formula & space group & case & theory & remark & result \\
\hline
wurtz-stannite Ag2CdSnS4 & - & - & ML-r2SCAN+rVV10 & - & heat of formation -0.43 eV per atom \\
CsNaAg2Te2 & P-3m1 & - & ML-r²SCAN & - & clamped-ion permittivity ε_∞ computed with the r2SCAN functional 6.91 \\
Tb3Cu3InSb2 & P-3m1 & (10-10) surface plane & ML-r²SCAN & - & E_surf 1.20 J/m2 \\
amorphous Hf52Si36P12 oxide & - & - & ML-r2SCAN with HSE06's shift & a learned potential made the glass; this method failed a lab check & predicted Tauc band gap 5.99 eV \\
Bi11Sc2O20 & P1 & - & ML-r2SCAN+U & - & heat of formation -1.67 eV per atom \\
IrPt2O6 & P4 & neutral vacant Pt site, Pt-rich & ML-r²SCAN & - & energy of formation 3.39 eV \\
Th3Ge2 & P4/mbm & - & ML-r²SCAN & - & unscreened plasma frequency 3.07 eV \\
C & P63/mmc & isolated As solute atom & ML-r2SCAN+rVV10 & - & heat of solution ΔH_sol from the pure element 6.08 eV \\
Zn2GeP4 & Pnma & (001) surface plane, from the bulk band edges & ML-r²SCAN & - & ionization energy 5.05 eV \\
Cs3Te2S & C2/m & - & ML-HSE & - & predicted band gap E_g 1.70 eV \\
Th4NiGe8 & Pmm2 & (001) surface plane & ML-RPBE & - & ΔE_N (RPBE) -0.57 eV \\
Al0.5625Ga0.4375As0.5Sb0.5/InP0.125As0.875 heterojunction on a (001) InP substrate & - & - & ML-HSE06 + SOC & this method failed a lab check & valence band step from InAs0.875P0.125 to Al0.5625Ga0.4375As0.5Sb0.5 0.07 eV \\
KNaSb2Se4 & P2/c & - & ML-HSE & - & predicted band gap E_g 1.45 eV \\
R-3c Ti2O3(0001) on R3m BaTiO3(11-20) & - & - & ML-r2SCAN+rVV10 with HSE06 band edges & this method failed a lab check & electron injection barrier 0.20 eV \\
C12H18 & P-1 & (101) surface plane, from the bulk band edges & ML-r²SCAN & - & ionization energy 5.58 eV \\
La2Y2CoN & P4/mmm & - & ML-r2SCAN+rVV10 & - & heat of formation -0.58 eV per atom \\
YHf3N2 & P63/mmc & (10-10) surface plane & ML-RPBE & - & ΔE_H (RPBE) -1.12 eV \\
monolayer ZrNCl on Ir(110) & - & - & ML-r2SCAN+rVV10 with HSE06 band edges & this method failed a lab check & electron injection barrier 0.12 eV \\
Bi(SH)S & Pnma & Bi antisite on the S site & ML-r2SCAN+rVV10 with HSE06 band edges & further charges may be stable & (+/0) thermodynamic transition level above the valence band edge 1.08 eV \\
ordered Mg0.75Zn0.25O & P-43m & Pt at the Mg position, in the growth that favours it most & ML-r2SCAN with HSE06 band edges & further charges may be stable & formation energy ΔE_f with the Fermi level at the center of the bandgap 2.56 eV \\
cubic GaN(110) contacted by hexagonal Co(0001) & - & - & ML-r2SCAN+rVV10 with HSE06 band edges & this method failed a lab check & electron injection barrier 0.94 eV \\
crystalline Sc in contact with a-SiO2 & - & - & ML-r²SCAN & a learned potential made the glass & unrelaxed work of adhesion 4.13 J/m2 \\
WS2(0001) contacted by SrAg5(10-10) & - & - & ML-r2SCAN+rVV10 with HSE06 band edges & this method failed a lab check & electron injection barrier 0.45 eV \\
CaPd2O2(SeO4) & Pnma & - & ML-r²SCAN & - & shear elastic modulus 28.5 GPa \\